Estimated by a model fitted to DFT

According to ML-estimated r²SCAN+rVV10, cubic PdAs₂(100) deposited on cubic VTc(100) has an ideal work of separation of 3.71 J m-2. At the ML-estimated r²SCAN+rVV10 level, tetragonal BaZrN₂(001) deposited on orthorhombic SrHfO₃(010) shows an ideal work of separation of 2.72 J m-2. At the ML-estimated r²SCAN+rVV10 level, Fm-3m Ag(111) on P63/mmc Mg(0001) shows an ideal work of separation of 1.79 J m-2. At the ML-estimated r²SCAN+rVV10 level, tetragonal Nb₅Te₄(100) deposited on cubic SrMnO₃(110) (remark: this method failed a lab check: work of separation) shows an ideal work of separation of 1.22 J m-2. At the ML-estimated r²SCAN+rVV10 level, cubic LaB₆(111) deposited on cubic LiGa(111) shows an ideal work of separation of 1.13 J m-2. At the ML-estimated r²SCAN+rVV10 level, cubic LaSb(100) deposited on hexagonal Ti₂GaC(101̄0) shows an ideal work of separation of 1.36 J m-2. According to ML-estimated r²SCAN+rVV10, cubic Rb₂S(111) deposited on orthorhombic Si₂N₂O(110) has an ideal work of separation of 1.2 J m-2. At the ML-estimated r²SCAN+rVV10 level, Fm-3m Al(111) on P63/mcm Nb5N6(10-10) shows an ideal work of separation of 2.93 J m-2. According to ML-estimated r²SCAN+rVV10, cubic KH(110) deposited on monoclinic Ca₃WO₆(001) has an ideal work of separation of 0.79 J m-2. According to ML-estimated r²SCAN+rVV10, cubic Pt(111) deposited on tetragonal Rb₂HgO₂(001) (remark: this method failed a lab check: work of separation) has an ideal work of separation of 0.47 J m-2. According to ML-estimated r²SCAN+rVV10, hexagonal TaB₂(101̄2) deposited on cubic HfPdSn(100) (remark: this method failed a lab check: work of separation) has an ideal work of separation of 3.64 J m-2. At the ML-estimated r²SCAN+rVV10 level, cubic YPt₂(111) deposited on hexagonal Ti₂AlN(0001) shows an ideal work of separation of 4.77 J m-2. At the ML-estimated r²SCAN+rVV10 level, Pca21 HfO2(100) on R-3 BaSnF6(10-10) shows an ideal work of separation of 1.34 J m-2. According to ML-estimated r²SCAN+rVV10, cubic Ni₃Si(100) deposited on tetragonal W₅Si₃(100) has an ideal work of separation of 4.16 J m-2. At the ML-estimated r²SCAN+rVV10 level, P4/mmm TiAl(110) on P63/mmc Zr2InN(0001) shows an ideal work of separation of 3.77 J m-2. At the ML-estimated r²SCAN+rVV10 level, monoclinic TaSb₂(201̄) deposited on tetragonal CaGeN₂(110) (remark: this method failed a lab check: work of separation) shows an ideal work of separation of 1.08 J m-2.